formula & symmetry & theory & CBM effective mass [m_e] \\
\hline
C₆H₂₄F₂As₁₂O₁₀P₂ & P1 & ML-r2SCAN+rVV10 & 1.34 \\
α-MnB₂O₄ & - & ML-r2SCAN+U & 10.0 \\
Ba4 Bi1 Br2 P1 & P2/m & ML-r2SCAN+rVV10 & 0.44 \\
H1 Li4 O5 V1 & Pnma & ML-r²SCAN & 12.8 \\
I2 O5 & P4₁2₁2 & ML-r²SCAN & 1.21 \\
At3 F3 Li3 Nb1 O1 & Pmmn & ML-r2SCAN+rVV10 & 4.3 \\
Cs1 F5 Li1 Y1 & C2/c & ML-r2SCAN+rVV10 & 0.60 \\
Co1 K3 O3 & P6₃/m & ML-r2SCAN+U & 15.9 \\
Na3 O6 Sr2 W1 & C2 & ML-r2SCAN+U & 3.4 \\
C₆H₄Br₂P & P2₁/c & ML-r2SCAN+rVV10 & 3.7 \\
Ba3 Ge1 O15 Ta4 & P4₃ & ML-r2SCAN+rVV10, without spin-orbit coupling, over all directions & 0.95 \\
Ga4 Mg1 Mn1 S8 & C2 & ML-r2SCAN+rVV10 & 0.60 \\
Ag4 Bi1 In3 O34 Pt1 Se8 & P1 & ML-r²SCAN & 4.9 \\
Cl6 Li3 Na2 Tl1 & C2/m & ML-r2SCAN+rVV10 & 0.84 \\
In1 Nb1 O7 Y2 & Imma & ML-r²SCAN & 1.14 \\
S2 Sc6 Se4 Te6 Zn3 & C2 & ML-r2SCAN+rVV10 & 0.75 \\
Ba12 Co1 Hf10 O36 Ta1 & R3m & ML-r2SCAN+rVV10 & 7.1 \\
CaMo2O2(PO4)2 & C2/c & ML-r2SCAN+U & 1.27 \\
As4 Ba4 Ti1 & P-43n & ML-r2SCAN+rVV10 & 1.89 \\
Cr2 Ni1 O7 & P6₃/m & ML-r2SCAN+U+rVV10 & 6.0 \\
Ba3Zn2Sc2P2O5 & I4/mmm & ML-r²SCAN & 0.39 \\
SiBAsO6 & P1 & ML-r2SCAN+rVV10 & 0.74 \\
F4 Na1 Rb1 Zn1 & I4mm & ML-r²SCAN & 0.52 \\
H3 La1 O6 Te3 & R3m & ML-r2SCAN+U & 1.54 \\